Compound; Space group; Method; Hole polaron mass [m_e]
Al7Se10; R32; ML-r²SCAN+rVV10 and r²SCAN; 7.5
KCsTe; Pnma; ML-r²SCAN+rVV10 and r²SCAN; 4.5
HgGeSe; R-3m; ML-r²SCAN+rVV10 and r²SCAN; 0.41
double perovskite Sr2CoNbO6; Fm-3m; ML-r²SCAN+U; 8.5